Surrogate-model predictions for possibly hypothetical materials

ML-HSE06 run on Ce6LuZrN10 (space group R3m) finished: estimated band gap = 0.17 eV
ML-HSE06 run on FeMnXeF8 (space group P2/m) finished: estimated band gap = 2.25 eV